These calculated values have been blurred a little, so none is exact

Crystal & System & Theory & Remark & Result \\
\hline
HfO2 & Ca_i with charge +2, monoclinic & approximate r2SCAN & - & energy barrier for diffusion (excluding formation) (within the (-1 0 2) plane) 2.12 eV \\
Al2O3 & P on interstitial sites with charge +5, θ-phase & approximate r2SCAN & r2SCAN's barrier changed by +0.41 eV from the smaller supercell to the larger, so it may not be converged in the cell's size; In r2SCAN a form with the displaced host atom further from the guest, or the host further rearranged, lies up to 0.6 eV below the lowest compact form & rate-limiting migration barrier (along [0 1 0]) 3.12 eV \\